Machine-learning estimates, not calculations

- hafnium oxide HfO2 [Pca21, no. 29], Ti–W complex (Ti_Hf–W_Hf): ML-predicted hybrid DFT (HSE06) binding energy Eb ((Ti_Hf–W_Hf)′′′′′′ formed from Ti_Hf′′ + W_Hf′′′′, positive = bound) -0.86 eV
- monoclinic ZrO2 [P21/c, no. 14], In–S complex (In_Zr–S_O): ML-estimated hybrid DFT (HSE06) binding energy Eb ((In_Zr–S_O)^{•••} formed from In_Zr′ + S_O^{••••}, positive = bound) 1.55 eV
- 4H-SiC [P63mc, no. 186], Cl–O complex (Cl_Si–O_C): surrogate hybrid DFT (HSE06) binding energy Eb ((Cl_Si–O_C)′ formed from Cl_Si′ + O_C^{×}, positive = bound) 3.41 eV
- hafnium zirconium oxide HfZrO4 [Pc, no. 7], C–Na complex (C_O–Na_Hf), ordered alloy structure: ML-predicted hybrid DFT (HSE06) binding energy Eb (neutral pair from neutral constituents, positive = bound) 7.49 eV
- hexagonal GaN, Lu–F complex (Lu_Ga–F_i): ML-predicted hybrid DFT (HSE06) binding energy Eb (n-type limit, EF = Ec, positive = bound) 0.72 eV
- β-Ga2O3 [C2/m], Sr on Ga's site next to Zn on Ga's site: surrogate hybrid DFT (HSE06) binding energy Eb ((Sr_Ga–Zn_Ga)′′ formed from Sr_Ga′ + Zn_Ga′, positive = bound) -0.36 eV
- α-Al2O3 [R-3c, no. 167], Ca–F complex (Ca_Al–F_i): ML-estimated hybrid DFT (HSE06) binding energy Eb (n-type limit, EF = Ec, positive = bound) 0.23 eV